Surrogate-model predictions for possibly hypothetical materials (not calculations).

* a-Y0.63Hf0.37O1.225N0.306: ML-r²SCAN+rVV10 (remark: a learned potential made the glass) tensile modulus 122 GPa
* amorphous 51.8ZrO2-20.5Y2O3-27.7HfO2 (mol%): ML-r²SCAN+rVV10 (remark: a learned potential made the glass) tensile modulus 133 GPa
* a-S29Fe15Te16Sb40: ML-r²SCAN+rVV10 (remark: a learned potential made the glass) tensile modulus 28.6 GPa
* a-C47H44Si9 (1.984 g/cm3): ML-r²SCAN+rVV10 (remark: a learned potential made the glass) tensile modulus 118 GPa
* a-As22Si14S64: ML-r²SCAN+rVV10 (remark: a learned potential made the glass) tensile modulus 12.4 GPa
* amorphous 68SnO2-32ZrO2 (mol%): ML-r²SCAN+rVV10 (remark: a learned potential made the glass) tensile modulus 130 GPa
* amorphous Cr66Si17Bi17 oxide: ML-r²SCAN+rVV10 (remark: a learned potential made the glass) tensile modulus 46.2 GPa
* amorphous Ta59La41 oxide: ML-r²SCAN+rVV10 (remark: a learned potential made the glass) tensile modulus 85 GPa
* a-Ni57Al14W29: ML-r2SCAN meta-GGA (remark: a learned potential made the glass; the modulus is about 15% above a fully relaxed glass's) tensile modulus 163 GPa
* amorphous 36.1Ta2O5-63.9CaO (mol%): ML-r²SCAN+rVV10 (remark: a learned potential made the glass) tensile modulus 81 GPa
* a-Sb31Ag6Se36Ta27: ML-r²SCAN+rVV10 (remark: a learned potential made the glass) tensile modulus 45.5 GPa
* amorphous 92.5HfO2-4.3Y2O3-3.2Ta2O5 (mol%): ML-r²SCAN+rVV10 (remark: a learned potential made the glass) tensile modulus 146 GPa
* a-Si0.78Mg0.11B0.11O0.581N0.836: ML-r²SCAN+rVV10 (remark: a learned potential made the glass) tensile modulus 165 GPa
* amorphous Zr90W10 oxide: ML-r²SCAN+rVV10 (remark: a learned potential made the glass) tensile modulus 125 GPa
* a-Si22Te45Se33: ML-r²SCAN+rVV10 (remark: a learned potential made the glass) tensile modulus 14.1 GPa
* a-La11As6Se64S19: ML-r²SCAN+rVV10 (remark: a learned potential made the glass) tensile modulus 17.0 GPa